# Properties predicted by machine learning

[ML-r2SCAN shifted to the HSE06 gap] SnSc4S8 (P1): n(589 nm) = 3.01
[ML-r2SCAN+U shifted to the HSE06 gap] Mg2RuWSe6 (Fmmm, No. 69): n(589 nm) = 3.60
[ML-r2SCAN+rVV10 shifted to the HSE06 gap] P16H16ClMgN2O3 (P21): n(589 nm) = 2.13
[ML-r2SCAN+rVV10 shifted to the HSE06 gap] Tl4TeF2 (I-42d, No. 122): n(589 nm) = 3.73
[ML-r2SCAN shifted to the HSE06 gap] Na3CeBi2S6 (C2/m, No. 12): n(589 nm) = 2.45
[ML-r2SCAN+U shifted to the HSE06 gap] YCo3(PO4)4 (Pm): n(589 nm) = 2.11
[ML-r2SCAN+rVV10 shifted to the HSE06 gap] C4H12AlN (P-1, No. 2): n(589 nm) = 1.60
[ML-r2SCAN shifted to the HSE06 gap] ZrH2S (Pmmn, No. 59): n(589 nm) = 3.24
[ML-r2SCAN+rVV10 shifted to the HSE06 gap] BeB2S4 (P4_2/m, No. 84): n(589 nm) = 2.46
[ML-r2SCAN+rVV10 shifted to the HSE06 gap] (XeF2)(AtF5) (I4/m, No. 87): n(589 nm) = 1.76
[ML-r2SCAN+rVV10 shifted to the HSE06 gap] Ge5H8O4 (C2/c, No. 15): n(589 nm) = 1.89
[ML-r2SCAN+rVV10 shifted to the HSE06 gap] RaLaO2Br (Cmcm, No. 63): n(589 nm) = 1.92